# Neural-network predictions for possibly hypothetical materials (not simulated directly)

With ML-r2SCAN, we obtain for orthorhombic YSc13Ir4PdRu9 (111) (space group Fmm2, #42) a work function of 3.62 eV.
With ML-r2SCAN+rVV10 with HSE06 band edges, we obtain for Tl(0001) on Al2SiO5(101) (andalusite structure) an n-type Schottky barrier of 2.28 eV.
Calculations on amorphous Ti76Ta11Mo6W7 with ML-r2SCAN (remark: a learned potential made the glass) yield a formation energy E_f of 0.13 eV atom⁻¹.
Calculations on face-centered cubic Au(110) with an orthorhombic KAuO2(001) overlayer, coincidence cell 4 with ML-r2SCAN+rVV10 (remark: this method failed a lab check) yield a work of interfacial separation of 0.53 J/m².
With ML-HSE06, we obtain for a substitutional Ho impurity at the Zn site in orthorhombic Zn2AlO2N (space group Cmc21, #36) (remark: further charges may be stable; 4f levels left out) a charge-state transition level (+/0) referenced to the VBM of 3.29 eV.
With ML-r2SCAN, we obtain for orthorhombic CaSc3H8Pd6Rh2 (space group Immm, #71) a plasma energy of 3.53 eV.
Calculations on trigonal MgRh3Al2 (space group P-3m1, #164) with ML-r2SCAN yield a shear modulus of elasticity of 111 GPa.
Calculations on tetragonal In4GeSb2Te (space group I-42m, #121) (calculated at 300 K) with ML-r2SCAN+rVV10 yield a lattice thermal conductivity without isotope scattering of 6.3 W m-1 K-1.
With ML-HSE06, we obtain for tetragonal KMnAs (space group P4/nmm, #129) an ion-clamped dielectric constant of 6.72.
With an ML model of a learned potential, we obtain for a-SiO₂–Y₂O₃–Ta₂O₅ (90.7 mol% SiO₂, 4.9 mol% Y₂O₃, 4.4 mol% Ta₂O₅) a ρ of 2.81 g/cm3.
Calculations on a Cd3Co/SiO2 stack with ML-r2SCAN (remark: a learned potential made the glass) yield an unrelaxed work of separation of 0.08 J/m².
Calculations on orthorhombic YBeNiSc3 (space group P212121, #19) with ML-r2SCAN yield a shear modulus of elasticity of 28.5 GPa.
With ML-r2SCAN+rVV10, we obtain for non-crystalline Al0.55La0.32Ti0.13O1.565 (remark: a learned potential made the glass) a ρ of 4.47 g/cm3.
Calculations on orthorhombic ScGaSb2 (space group Pmn21, #31) with ML-PBEsol+SOC yield a bulk resistivity at room temperature of 37.7 μΩ·cm.
Calculations on non-crystalline Y0.4Zn0.36Ca0.24O1.2 with ML-r2SCAN with HSE06's shift (remark: a learned potential made the glass; this method failed a lab check) yield an estimated optical band gap (Tauc) of 3.85 eV.
Calculations on a film of Pt(001) on TiO2(110) (rutile type) with ML-r2SCAN+rVV10 with HSE06 band edges yield an n-type Schottky barrier of 0.69 eV.